Machine-learning estimates, not calculations

Task: estimate the estimated r2SCAN+rVV10 result for tetragonal Ti2N(210)/rhombohedral Bi3Se4(0001).
Answer: W_sep 2.99 J/m2

Task: estimate the estimated r2SCAN+rVV10 result for marcasite-type NiSb2(010)/tetragonal Hf5Te4(110).
Answer: W_sep 1.02 J/m2

Q: What does estimated r2SCAN+rVV10 give for orthorhombic Rb2PtS2(001)/cubic SrF2(111)?
A: The W_sep is 0.27 J/m2.

Task: estimate the estimated r2SCAN+rVV10 result for orthorhombic Fe3Al2Si4(010)/rhombohedral As(0001).
Answer: W_sep 1.83 J/m2

Task: estimate the estimated r2SCAN+rVV10 result for CsCl-type HoHg(110)/half-Heusler TmNiSb(110) (remark: this method failed a lab check: work of separation).
Answer: W_sep 2.17 J/m2

Q: What does estimated r2SCAN+rVV10 give for cubic V3Sb(111)/hexagonal Pt2Si3(0001)?
A: The W_sep is 4.11 J/m2.

Task: estimate the estimated r2SCAN+rVV10 result for Pm-3m Ni3Si(111) on Im-3m Li(110).
Answer: W_sep 2.24 J/m2

Task: estimate the estimated r2SCAN+rVV10 result for skutterudite IrSb3(110)/cubic MgSe2(110).
Answer: W_sep 1.35 J/m2

Q: What does estimated r2SCAN+rVV10 give for α-Pt2Si(101)/orthorhombic TcP3(100) (remark: this method failed a lab check: work of separation)?
A: The W_sep is 2.16 J/m2.

Q: What does estimated r2SCAN+rVV10 give for monoclinic CuAl(10-1)/zircon-type TbVO4(110) (remark: this method failed a lab check: work of separation)?
A: The W_sep is 1.37 J/m2.

Q: What does estimated r2SCAN+rVV10 give for the MgWO4(−111) (wolframite type)–Ag(001) interface (remark: this method failed a lab check: a work of adhesion's change between two substrates)?
A: The W_sep is 0.58 J/m2.

Task: estimate the estimated r2SCAN+rVV10 result for cubic ZrMo2(110)/rhombohedral LaAlO3(11-20) (remark: this method failed a lab check: work of separation).
Answer: W_sep 2.44 J/m2

Q: What does estimated r2SCAN+rVV10 give for hexagonal HfB2(10-11)/tetragonal CoPt(001)?
A: The W_sep is 4.29 J/m2.

Task: estimate the estimated r2SCAN+rVV10 result for bcc Nb(110)/perovskite YScO3(001) (remark: this method failed a lab check: work of separation).
Answer: W_sep 2.22 J/m2

Q: What does estimated r2SCAN+rVV10 give for α2-Ti3Al(10-10)/tetragonal BaZrN2(001) (remark: this method failed a lab check: work of separation)?
A: The W_sep is 1.15 J/m2.

Task: estimate the estimated r2SCAN+rVV10 result for cubic Rb2PtCl6(110)/cubic Cs2SnCl6(110).
Answer: W_sep 0.35 J/m2

Task: estimate the estimated r2SCAN+rVV10 result for Cmcm ScGe2(021) on F-43m BeTe(110) (remark: this method failed a lab check: work of separation).
Answer: W_sep 1.06 J/m2

Task: estimate the estimated r2SCAN+rVV10 result for Fm-3m Na2Te(111) on Fm-3m Li2S(111).
Answer: W_sep 0.3 J/m2

Task: estimate the estimated r2SCAN+rVV10 result for Fm-3m Pd(111) on Fm-3m Cs2SnCl6(110) (remark: this method failed a lab check: work of separation).
Answer: W_sep 0.45 J/m2

Q: What does estimated r2SCAN+rVV10 give for trigonal PtSe2(0001)/δ-Ni2Si(001)?
A: The W_sep is 1.3 J/m2.

Q: What does estimated r2SCAN+rVV10 give for orthorhombic YSi(111)/tetragonal MgSiAs2(110) (remark: this method failed a lab check: work of separation)?
A: The W_sep is 1.49 J/m2.

Q: What does estimated r2SCAN+rVV10 give for orthorhombic BaMgF4(010)/cubic ZnSe(100)?
A: The W_sep is 0.45 J/m2.

Task: estimate the estimated r2SCAN+rVV10 result for fcc Pt(100)/cubic Rb2TeCl6(100) (remark: this method failed a lab check: work of separation).
Answer: W_sep 0.49 J/m2

Q: What does estimated r2SCAN+rVV10 give for L12 ScRh3(111)/bcc Nb(111)?
A: The W_sep is 4.46 J/m2.

Q: What does estimated r2SCAN+rVV10 give for fergusonite GdNbO4(110)/trigonal ZrS2(0001)?
A: The W_sep is 0.45 J/m2.

Task: estimate the estimated r2SCAN+rVV10 result for Pm-3m HoTl(111) on Fddd BaAu2P4(001) (remark: this method failed a lab check: work of separation).
Answer: W_sep 2.25 J/m2

Task: estimate the estimated r2SCAN+rVV10 result for I4/mmm HfH2(101) on R-3m NaErS2(10-11) (remark: this method failed a lab check: work of separation).
Answer: W_sep 0.97 J/m2

Task: estimate the estimated r2SCAN+rVV10 result for rock-salt NaI(110)/tetragonal ZrO2(100).
Answer: W_sep 0.64 J/m2

Task: estimate the estimated r2SCAN+rVV10 result for cubic NdSe(100)/γ-Li3PO4(101) (remark: this method failed a lab check: work of separation).
Answer: W_sep 0.84 J/m2

Task: estimate the estimated r2SCAN+rVV10 result for Fd-3m LaNi2(111) on Fm-3m NdTe(100).
Answer: W_sep 1.44 J/m2

Task: estimate the estimated r2SCAN+rVV10 result for cubic LaPd3(100)/tetragonal YPO4(110) (remark: this method failed a lab check: work of separation).
Answer: W_sep 0.9 J/m2

Q: What does estimated r2SCAN+rVV10 give for Fd-3m LuRh2(100) on Pnma TiSi(110)?
A: The W_sep is 3.71 J/m2.